Approximate values from a learned model for possibly hypothetical materials.

crystal & symmetry & case & functional & result \\
\hline
Ba₂TeBr₂O₃ & P1̄, no. 2 & 300 K & ML-r2SCAN+rVV10 & κ_L (isotopically pure) 0.75 W/mK \\
Ca₄BiO(BO₃)₃ & Cm, no. 8 & temperature: 300 & ML-r2SCAN+rVV10 & average lattice thermal conductivity κ_L at 300 K without isotope scattering (Boltzmann transport equation, r2SCAN) 1.39 W/mK \\
GdGaNiBiRhO₇ & Pbam, no. 55 & 300 K & ML-r2SCAN meta-GGA & κ_L (isotopically pure) 4.9 W/mK \\
Au2CaTeO5 & P-4m2 & at 300 K & ML-r2SCAN+U & κ_L (isotopically pure) 2.55 W/mK \\